Compound  Symmetry  Theory  ħω_p (intraband, unscreened) [eV]
KIn$_2$Al$_2$  P4/nmm, no. 129  ML-r²SCAN  4.44
TiNb$_2$Se$_6$  C2/m, no. 12  ML-r²SCAN+rVV10  3.23
Mg$_3$U$_2$Ga$_2$As$_3$Ru$_8$  R$\bar{3}$m, no. 166  ML-r²SCAN  2.46
La$_9$Mn$_6$Si$_{14}$Sn$_7$  P3, no. 143  ML-r²SCAN  1.58
Sc$_2$BiAs  P6$_3$/mmc, no. 194  ML-r²SCAN+rVV10  2.68
Mg$_2$Ni$_3$P  P6$_3$/mmc, no. 194  ML-r²SCAN  3.66
Li$_{21}$Nb$_2$Zn$_6$W$_{14}$  C2, no. 5  ML-r²SCAN  2.30
Y$_4$GeMgTe$_2$  P4/mmm, no. 123  ML-r²SCAN+rVV10  2.61
Pd$_2$Au$_8$Zn  C2/m, no. 12  ML-r²SCAN  6.89
Sr$_2$YGa  P4mm, no. 99  ML-r²SCAN  2.31
CaPd$_6$Te$_4$  P$\bar{6}$m2, no. 187  ML-r²SCAN  3.21
Ba2AgO4Sn3  P-4m2  ML-r²SCAN  2.89